Properties predicted by machine learning (not simulated directly)

Calculations on Sr2CoScPO3 (P4/nmm, #129) with ML-r²SCAN (remark: without LO-TO splitting) yield a highest optical phonon frequency at Γ of 716 1/cm.

Calculations on Ba2TaFe4BiO12 (P-1) with ML-r²SCAN+U (remark: without LO-TO splitting) yield a highest optical phonon frequency at Γ of 795 1/cm.